Values estimated by a neural network for materials that may not exist.

crystal	symmetry	system	method	remark	result
Mg11MnNi2O14	P6_3mc	-	ML-HSE06, on the structure from r2SCAN	-	high-frequency dielectric constant 3.3
TiZn2Ga(001)	P4/mmm	-	ML-DFT (r2SCAN)	-	surface formation energy 1.8 J/m^2
CsUTaS6(010)	Fmm2	-	an ML model of the study of adsorption in HSE06+D4 (starting from r2SCAN+rVV10's structures)	-	energy of adsorption of CO from the D4-corrected HSE06 hybrid functional -0.3 eV
amorphous silicon-carbon-nitrogen-hydrogen (33 at.% Si, 8 at.% C, 34 at.% N and 25 at.% H, 2.526 g/cc)	-	-	ML-r2SCAN+rVV10	a learned potential made the glass	Young's modulus 175 GPa
Gd3In	Pm-3m	paired In-on-Gd and Gd-on-In antisites, charge: 0	ML-DFT (r2SCAN)	-	site-exchange energy for two neighboring atoms 1.7 eV
CuZn13(001)	C2/m	-	ML-DFT (r2SCAN)	-	WF 4.3 eV
Ta(110) on PtSi(011) (MnP structure)	-	-	ML-r2SCAN+rVV10	this method failed a lab check	work of separation 3.9 J/m^2
a-Al2O3 with a crystalline Nb3TiN4 metal gate	-	-	ML-DFT (r2SCAN)	a learned potential made the glass; this method failed a lab check	effective work function 3.8 eV